Properties predicted by machine learning for real and hypothetical materials

ML-r²SCAN run on monoclinic MgSi2O5 (space group P2/c, no. 13) finished: ε_inf = 2.41
ML-r²SCAN run on Co8As7N (space group F-43m) finished: estimated band gap = 0.00 eV
ML-r²SCAN run on orthorhombic Ca4Sn6GeBiPt8 (space group Pmmm, no. 47) finished: ħω_p = 4.10 eV
ML-r²SCAN run on orthorhombic Mg6Ga3Si8Ir4 (space group Cmmm, no. 65) finished: E_form = -0.42 eV atom⁻¹